Compound	Space group	System	Theory	Remark	Result
CuHg2InSe4	I-42m, No. 121	-	ML-DFT (r2SCAN)	-	estimated energy gap 0.00 eV
β-Al1.5In0.5O3/β-Al0.5In0.5GaO3 on β-Al0.75In0.25GaO3(001)	-	-	an ML model of a dielectric-dependent hybrid + SOC	this method failed a lab check	conduction band offset Ec(β-Al0.5In0.5GaO3) − Ec(β-Al1.5In0.5O3) -0.83 eV
Mg2Hg2SCl4O	C2/c, No. 15	-	ML-r²SCAN+rVV10	-	mh 2.59 m_0
Mn3Cr5O16	Cm	-	ML-r²SCAN+U	-	shear modulus of elasticity 83 GPa
CrP2 on AlGaAs2(001)	-	-	ML-r²SCAN with HSE06 band edges	this method failed a lab check	barrier height ΦBn 0.99 eV
C8H10O8P2U	P2_1/c, No. 14	(001)-oriented surface, from the bulk band edges	ML-hybrid DFT (HSE06)	-	ionization energy 7.39 eV
AgAuSc2O4	P-3m1, No. 164	(10-11)-oriented surface, from the bulk band edges	ML-hybrid DFT (HSE06)	-	ionization energy 4.71 eV
Li2BaGeO3S	Cm, No. 8	-	ML-r²SCAN+rVV10	-	mh 2.01 m_0
ZnSnP2(110) [I-42d] on a N(111) [Fd-3m] substrate, fit 2	-	-	ML-r²SCAN+rVV10	this method failed a lab check	separation work 1.07 J/m²
Ni2Ge	Pnma	Ge and Ni on each other's sites, charge: 0	ML-DFT (r2SCAN)	-	close anti-site pair energy 2.18 eV
Pb3Zn3GeO6(PO4)2	P321, No. 150	-	ML-r²SCANh	without LO-TO splitting	highest-frequency Γ mode without LO–TO splitting 1067 1/cm
SrMn3(P2O7)2	P2_1/c, No. 14	neutral O vacancy defect (VO), O-rich chemical potentials	ML-r²SCAN+U	-	formation energy 4.50 eV
BiInP2S6	R3, No. 146	interstitial In (In_{i}) diffusion, ion charge: 1, path: the easiest	ML-r²SCAN on a learned potential's paths	-	E_mig 0.83 eV
AgInP2O7	C2, No. 5	-	ML-DFT (r2SCAN)	-	me* 0.46 m_0
a-Si–S (12 at.% Si and 88 at.% S)	-	-	an ML model of a learned potential	-	ρ_mass 1.86 g cm⁻³
LiIrZnH6	F-43m	(311) surface, from the bulk band edges	ML-DFT (r2SCAN)	-	ionization energy 6.53 eV
Pb3ZrO5	I4mm, No. 107	Pb–Zr antisite pair, charge: 0	ML-DFT (r2SCAN)	-	close anti-site pair energy 1.89 eV
Sc11In3B3C13	R3, No. 146	-	ML-DFT (r2SCAN)	-	shear modulus of elasticity 84 GPa
Sr2CuAuN	P2_1/m, No. 11	-	ML-DFT (r2SCAN)	-	enthalpy of formation -0.57 eV/atom
SrBi2PtO6	R3, No. 146	-	ML-hybrid DFT (HSE06)	-	estimated energy gap 2.75 eV
ZnSnAs2(110) [I-42d]/Ag2GeS3(010) [Cmc2_1] stack	-	-	ML-r²SCAN+rVV10 with HSE06 band edges	-	valence band offset Ev(ZnSnAs2) − Ev(Ag2GeS3) 0.62 eV
BaTiO3(110) [P4mm]/SiO2(100) [I-42d] stack	-	-	ML-r²SCAN+rVV10 with HSE06 band edges	-	valence band offset Ev(BaTiO3) − Ev(SiO2) 1.90 eV
Ca on c-BN(001)	-	-	ML-r²SCAN with HSE06 band edges	this method failed a lab check	barrier height ΦBn 3.33 eV
Ga4Se3S	P63mc	-	ML-hybrid DFT (HSE06)	-	electronic dielectric constant 6.44